Estimates for ideal, clean interfaces

Task: estimate the surrogate r2SCAN+rVV10 result for F-43m ZnSe(100) on I4/mmm Ba2ZnN2(001).
Answer: work of interfacial separation 1.42 J/m²

Q: What does surrogate r2SCAN+rVV10 give for the Mg(10$\bar{1}$1) (P6$_{3}$/mmc)/HfIr$_{3}$(100) (Pm$\bar{3}$m) interface?
A: The work of interfacial separation is 3.86 J/m².

Q: What does surrogate r2SCAN+rVV10 give for the Mo$_{3}$Si(100) (Pm$\bar{3}$n)/SrPo(100) (Fm$\bar{3}$m) interface (remark: this method failed a lab check: work of separation)?
A: The work of interfacial separation is 1.69 J/m².

Task: estimate the surrogate r2SCAN+rVV10 result for the Ru$_{5}$Si$_{3}$(100) (Pbam)/Sr$_{2}$Si(001) (Pnma) interface (remark: this method failed a lab check: work of separation).
Answer: work of interfacial separation 2.54 J/m²

Q: What does surrogate r2SCAN+rVV10 give for the Nb$_{3}$Si$_{2}$(100) (P4/mbm)/Ra(110) (Im$\bar{3}$m) interface?
A: The work of interfacial separation is 1.39 J/m².

Q: What does surrogate r2SCAN+rVV10 give for the K(100) (Im$\bar{3}$m)/Mo(111) (Im$\bar{3}$m) interface?
A: The work of interfacial separation is 1.09 J/m².

Task: estimate the surrogate r2SCAN+rVV10 result for a film of CuZn(110) on rutile-type MgF$_{2}$(100) (remark: this method failed a lab check: a work of adhesion's change between two substrates).
Answer: work of separation (WoS) 0.28 J/m²

Q: What does surrogate r2SCAN+rVV10 give for the YPt$_{3}$(111) (Pm$\bar{3}$m)/V$_{3}$Sn(100) (Pm$\bar{3}$n) interface?
A: The work of interfacial separation is 3.65 J/m².

Q: What does surrogate r2SCAN+rVV10 give for the MoP$_{2}$(111) (Cmc2$_{1}$)/Ac(100) (Fm$\bar{3}$m) interface?
A: The work of interfacial separation is 2.56 J/m².

Task: estimate the surrogate r2SCAN+rVV10 result for the Ti$_{3}$InN(100) (Pm$\bar{3}$m)/MgAl$_{2}$O$_{4}$(100) (Fd$\bar{3}$m) interface (remark: this method failed a lab check: work of separation).
Answer: work of interfacial separation 2.43 J/m²

Q: What does surrogate r2SCAN+rVV10 give for a film of Rh(111) on C49-type HfSi$_{2}$(101) (remark: this method has passed no lab check, and failed one on pairs that react)?
A: The work of separation (WoS) is 4.59 J/m².

Task: estimate the surrogate r2SCAN+rVV10 result for the LuMg(110) (Pm$\bar{3}$m)/Pd$_{7}$Se$_{2}$(10$\bar{1}$) (P2$_{1}$/c) interface.
Answer: work of interfacial separation 4.05 J/m²